Crystal & Space group & Theory & Remark & Estimated electronic band gap [eV] \\
\hline
H4 S2 Ti5 & I4/mmm, #139 & ML-HSE06 hybrid DFT & - & 0.0 \\
Ag6 Am2 Bi2 Cu6 S13 & C222, #21 & ML-HSE06 hybrid DFT & - & 0.0 \\
C1 Li2 N2 & Ibca, #73 & ML-DD-r2SCANH & - & 6.9 \\
Ca1 H2 S2 & P-3m1, #164 & ML-HSE06 hybrid DFT & - & 4.6 \\
B1 S3 Sc1 & Pnma, #62 & ML-QSGW & - & 3.8 \\
Al4 N12 Y15 & P-1, #2 & ML-HSE06 hybrid DFT & - & 0.0 \\
Ba1 Se1 Sn1 Te4 Zn3 & P4/mmm, #123 & ML-HSE06 hybrid DFT & - & 0.6 \\
pyrochlore Pr2Hf2O7 & - & ML-HSE06 hybrid DFT & 4f levels left out & 5.6 \\
Co1 Te2 Tl1 & P-3m1, #164 & ML-HSE06 hybrid DFT & - & 0.0 \\
Fe1 O36 Y17 Zr6 & P1, #1 & ML-HSE06 hybrid DFT & - & 1.5 \\
Cs2 In1 Na1 P2 & Ibam, #72 & ML-HSE06 hybrid DFT & - & 2.0 \\
Sr10MnRu4O20 & I4/mmm & ML-HSE06 hybrid DFT & - & 0.0 \\
CaYF5 & C2/c & ML-HSE06 hybrid DFT & - & 9.6 \\
Am8 Na6 O24 & P63cm, #185 & ML-HSE06 hybrid DFT & - & 0.9 \\
Cl1 P1 Si1 & R3m, #160 & ML-HSE06 hybrid DFT & - & 3.0 \\
langasite-type La3Ga5HfO14 & - & ML-HSE06 hybrid DFT & - & 5.6 \\